Machine-learning estimates, not calculations

monoclinic ZrO2, Ca-on-Zr substitution next to a single P atom replacing O | ML-predicted HSE06 | binding energy (attraction positive) for Ca_Zr(-2) + P_O(+5) → Ca_Zr–P_O(+3) 2.77 eV
θ-Al2O3 (C2/m), H_i interstitial beside an In_Al substitution | estimated HSE06 (remark: shallow levels aren't counted) | ε(+1/-1) − E_V 4.21 eV
2H-AlN, Ni_Al substitution paired with S substituting for N | ML-predicted HSE06 | charge-neutral pair binding energy 4.98 eV
Hf0.5Zr0.5O2 in hafnia's polar orthorhombic form, with Hf and Zr in alternate (001) planes, substitutional C on the O site as a nearest neighbour of the Be_i defect | ML-HSE06 | stabilization energy of the pair in C_O(-2) + Be_i(0) → C_O–Be_i(-2) 0.66 eV
monoclinic HfO2, Lu on Hf's site next to Mn on Hf's site | estimated HSE06 (remark: shallow levels aren't counted) | (-2/-3) level measured from the valence band maximum 3.13 eV
wurtzite GaN (P63mc), extra, interstitial chromium atom beside a Be_i interstitial | ML-predicted HSE06 | binding energy (positive if they attract) (between neutral defects) 1.03 eV
rutile tin dioxide, interstitial vanadium diffusion, q=+2 | ML-DFT-r2SCAN | migration barrier 1.13 eV
3C-SiC, complex of bromine at a silicon site and phosphorus in place of one silicon atom | ML-HSE06 | equilibrium binding energy at the conduction band's bottom 0.53 eV